Machine-learning estimates, not calculations

ML-predicted DFT-HSE06 gives a nearest-neighbor Be(Sn)–Va(Sn) pair in rutile tin(IV) oxide (remark: shallow levels aren't counted) a transition level ε(2-/1-) measured from the VBM of 1.87 eV.

ML-DFT-HSE06 gives C on O's site next to interstitial Cu in rutile TiO2 [P42/mnm] a pair binding energy for neutral pair from neutral constituents (energy released on pairing) of 1.35 eV.